Machine-learning estimates, not calculations

1. 4H-SiC (space group P63mc), C on Si's site next to Te on Si's site: estimated HSE06 (remark: shallow levels aren't counted) (+2/+1) defect level above the top of the valence band 1.96 eV
2. wurtzite AlN (space group P63mc), Mo on Al's site next to interstitial H: ML-predicted HSE06 (remark: shallow levels aren't counted) (+2/+1) defect level above the top of the valence band 2.02 eV
3. beta-Si3N4, Si-site Sn neighboring Si-site Sn: ML-predicted HSE06 (remark: shallow levels aren't counted) (-2/-4) defect level above the top of the valence band 4.98 eV
4. bixbyite In2O3, In-site Ca neighboring In-site B: ML-HSE06 (remark: shallow levels aren't counted) (+1/0) defect level above the top of the valence band 0.57 eV
5. wurtzite BeO (space group No. 186), Be-site P neighboring Be-site B: ML-predicted HSE06 Eb (> 0 is attractive) for Fermi level at the conduction band minimum -2.56 eV
6. tetragonal SnO, Sn-site Y neighboring Sn-site Al: ML-HSE06 (remark: shallow levels aren't counted) (+1/0) defect level above the top of the valence band 0.08 eV
7. monoclinic ZrO2 (space group No. 14), Zr-site Na neighboring O-site N: ML-HSE06 Eb (> 0 is attractive) for neutral defects 4.74 eV
8. HfZrO4 (space group No. 7), Hf-site Zn neighboring Zr-site Cd, ordered arrangement of the alloy atoms: estimated HSE06 (remark: shallow levels aren't counted) (+1/0) defect level above the top of the valence band 0.5 eV
9. alpha-Al2O3 (space group R-3c), Fe on Al's site next to Fe on Al's site: ML-HSE06 (remark: shallow levels aren't counted) (-1/-2) defect level above the top of the valence band 4.77 eV
10. monoclinic HfO2 (space group P21/c), Zr on Hf's site next to interstitial Co: ML-HSE06 (remark: shallow levels aren't counted) (-1/-2) defect level above the top of the valence band 5.62 eV
11. α-GaN, Ga-site Ti neighboring Ga-site Sr: ML-predicted HSE06 Eb (> 0 is attractive) for Fermi level at the conduction band minimum 0.41 eV
12. InGaZnO4 (space group No. 10), Zn-on-Ga antisite neighboring Zn-site Be, ordered arrangement of the alloy atoms: ML-predicted HSE06 Eb (> 0 is attractive) for neutral defects 0.25 eV
13. cubic InP (space group No. 216), In-site Ta neighboring a P-on-In antisite: surrogate HSE06 Eb (> 0 is attractive) for P_In⁰ + Ta_In⁺¹ -> (P_In-Ta_In)⁺¹ 0.53 eV
14. alpha-quartz GeO2 (space group P3121), Sc on Ge's site next to Ti on Ge's site: ML-estimated HSE06 (remark: shallow levels aren't counted) (0/-1) defect level above the top of the valence band 1.88 eV
15. CaF2 (space group Fm-3m), As on Ca's site next to Zn on Ca's site: ML-predicted HSE06 (remark: shallow levels aren't counted) (+4/+3) defect level above the top of the valence band 0.11 eV
16. rutile SnO2 (space group No. 136), Sn-site Zn neighboring Sn-site Mg: ML-estimated HSE06 Eb (> 0 is attractive) for Mg_Sn⁰ + Zn_Sn⁰ -> (Mg_Sn-Zn_Sn)⁰ 1.54 eV
17. TaC (space group Fm-3m), Ga migration by the vacancy mechanism, rock-salt, on Ta's site, paired with a vacancy of Ta: ML-estimated r2SCAN migration barrier 4.5 eV
18. diamond-cubic Ge (space group Fd-3m), B on Ge's site next to interstitial Be: ML-predicted HSE06 (remark: shallow levels aren't counted) (+1/-1) defect level above the top of the valence band 0.56 eV
19. diamond cubic Si, Co interstitial defect neighboring a Re substitutional: ML-estimated HSE06 Eb (> 0 is attractive) for Fermi level at the valence band maximum -0.85 eV
20. BN (space group No. 216), B-site Ti neighboring N-site Se: ML-predicted HSE06 (remark: shallow levels aren't counted) (0/-1) defect level above the top of the valence band 5.75 eV
21. monoclinic Ga2O3, Ga-site Si neighboring Ga-site Mo: surrogate HSE06 (remark: shallow levels aren't counted) (+2/+1) defect level above the top of the valence band 2.81 eV
22. low quartz (SiO2), K interstitial defect neighboring Si-site Nb: surrogate HSE06 (remark: shallow levels aren't counted) (+2/+1) defect level below the bottom of the conduction band 4.28 eV
23. ZB GaAs, Cl interstitial defect neighboring Ga-site Ca: ML-predicted HSE06 (remark: shallow levels aren't counted) (0/-2) defect level above the top of the valence band 1.03 eV
24. cubic Y2O3, Fe interstitial defect neighboring Y-site Sn: ML-estimated HSE06 Eb (> 0 is attractive) for Sn_Y⁻¹ + Fe_i⁺¹ -> (Sn_Y-Fe_i)⁰ 0.94 eV
25. rock-salt MgO, vacancy-assisted diffusion of substitutional Te on O sites, net charge 0: surrogate r2SCAN migration barrier 5.01 eV
26. diamond-cubic C, vacancy-assisted diffusion of substitutional Se on C sites, doubly negative: ML-HSE06 migration barrier 8.72 eV
27. ZrSiO4 (space group I41/amd), Fe on Si's site next to Sn on Si's site: surrogate HSE06 (remark: shallow levels aren't counted) (0/-1) defect level below the bottom of the conduction band 4.7 eV
28. rutile TiO2 (space group No. 136), Ti-site In neighboring Ti-site Ga: ML-HSE06 Eb (> 0 is attractive) for Ga_Ti⁰ + In_Ti⁺¹ -> (Ga_Ti-In_Ti)⁺¹ 0.5 eV
29. garnet Y3Al5O12, vacancy-assisted diffusion of substitutional Ga on O sites, singly negative: surrogate r2SCAN migration barrier 3.26 eV
30. hexagonal La2O3 (space group No. 164), La-site Ta neighboring O-site Se: ML-predicted HSE06 Eb (> 0 is attractive) for Fermi level in the middle of the gap 0.83 eV
31. zinc-blende ZnS, Bi_i diffusion, triply positive: estimated HSE06 migration barrier 1.35 eV
32. zircon-type HfSiO4, Si-site W neighboring Hf-site Fe: ML-estimated HSE06 (remark: shallow levels aren't counted) (0/-1) defect level above the top of the valence band 4.33 eV